{"formula": "Cu5Cd3", "sg": "Cmmm, No. 65", "case": "(221) surface plane", "xc": "ML-DFT (r2SCAN)", "DFT-r2SCAN NH3 adsorption energy [eV]": -0.5}
{"formula": "Ir8Cu8I", "sg": "C2/m, No. 12", "case": "(001) surface plane", "xc": "ML-DFT (r2SCAN)", "E_ads(O) from r2SCAN [eV]": 1.9}
{"formula": "Si3O2", "sg": "P21/m, No. 11", "case": "(001) surface plane", "xc": "ML-RPBE", "RPBE-calculated adsorption energy E_ads for COOH [eV]": -0.6}
{"formula": "Fe3GaGe2", "sg": "P6/mmm", "case": "(0001) surface", "xc": "ML-RPBE", "O adsorption energy (RPBE) [eV]": -0.2}
{"formula": "Nb3W2Si3C", "sg": "P63/mcm", "case": "(10-10) surface", "xc": "ML-RPBE", "O adsorption energy (RPBE) [eV]": -1.1}
{"formula": "CaTe", "sg": "Fm-3m", "case": "(100) surface", "xc": "an ML model of the study of adsorption in HSE06 (starting from r²SCAN's structures)", "hybrid-DFT (HSE06) adsorption energy for *H [eV]": 1.8}
{"formula": "In3Br4", "sg": "R-3m, No. 166", "case": "(0001) surface plane", "xc": "an ML model of the study of adsorption in HSE06 (starting from r²SCAN's structures)", "hybrid-DFT (HSE06) adsorption energy for *H [eV]": 0.7}
{"formula": "NaMn5Ge3", "sg": "Cmcm, No. 63", "case": "(001) surface plane", "xc": "ML-DFT (r2SCAN)", "E_ads(C) from r2SCAN [eV]": 2.3}
{"formula": "CrCoSi", "sg": "P-62m, No. 189", "case": "(11-21) surface plane", "xc": "ML-DFT (r2SCAN)", "E_ads(S) from r2SCAN [eV]": -2.4}
{"formula": "Hf2MoY", "sg": "P4/mmm, No. 123", "case": "(001) surface plane", "xc": "an ML model of the study of adsorption in HSE06+D4 (starting from r²SCAN's structures)", "sulfur adsorption energy E_ads at the HSE06-D4 level [eV]": -3.9}
{"formula": "Ni3Sr", "sg": "Pm-3m", "case": "(111) surface", "xc": "ML-DFT (r2SCAN)", "E_ads(F) from r2SCAN [eV]": -2.0}
{"formula": "Zr5NdRh3", "sg": "P63/mcm, No. 193", "case": "(10-10) surface plane", "xc": "ML-RPBE", "N adsorption energy (RPBE) [eV]": -2.5}
{"formula": "Sr2IrO4", "sg": "P-62m, No. 189", "case": "(10-10) surface plane", "xc": "ML-RPBE", "H adsorption energy (RPBE) [eV]": -1.1}
{"formula": "K3Pt4Pb4", "sg": "I-43m", "case": "(100) surface", "xc": "ML-BEEF-vdW, on RPBE's structures", "adsorption energy ΔE_H calculated with the BEEF-vdW functional [eV]": -0.4}
{"formula": "TiMoN2", "sg": "Cmc21, No. 36", "case": "(150) surface plane", "xc": "ML-RPBE", "C adsorption energy (RPBE) [eV]": 1.8}
{"formula": "La4Sb2O", "sg": "I4/mmm", "case": "(110) surface", "xc": "ML-RPBE", "N adsorption energy (RPBE) [eV]": -2.0}
{"formula": "KTi3N4", "sg": "R-3m, No. 166", "case": "(10-17) surface plane", "xc": "ML-RPBE", "H adsorption energy (RPBE) [eV]": -0.4}
{"formula": "BIrIn6", "sg": "Cmmm", "case": "(110) surface", "xc": "ML-DFT (r2SCAN)", "E_ads(F) from r2SCAN [eV]": -1.1}
{"formula": "FeCo6Ge", "sg": "P-6m2, No. 187", "case": "(10-11) surface plane", "xc": "ML-BEEF-vdW, on RPBE's structures", "adsorption energy ΔE_H calculated with the BEEF-vdW functional [eV]": -0.5}
{"formula": "Nb6AgPt2Rh9", "sg": "C2/m, No. 12", "case": "(001) surface plane", "xc": "ML-RPBE", "RPBE-calculated adsorption energy E_ads for CO [eV]": -1.2}
{"formula": "NaInS2", "sg": "R-3m, No. 166", "case": "(0001) surface plane", "xc": "an ML model of the study of adsorption in HSE06 (starting from r²SCAN's structures)", "hybrid-DFT (HSE06) adsorption energy for *H [eV]": 1.3}
{"formula": "TbPt2Si2", "sg": "I4/mmm, No. 139", "case": "(001) surface plane", "xc": "ML-DFT (r2SCAN)", "DFT-r2SCAN COOH adsorption energy [eV]": -2.2}
{"formula": "BeAlAsTe", "sg": "R3m, No. 160", "case": "(11-23) surface plane", "xc": "ML-RPBE", "N adsorption energy (RPBE) [eV]": 0.7}
{"formula": "Sn3MoO6", "sg": "Pc, No. 7", "case": "(111) surface plane", "xc": "an ML model of the study of adsorption in HSE06+D4 (starting from r²SCAN+rVV10's structures)", "oxygen adsorption energy E_ads at the HSE06-D4 level [eV]": 1.1}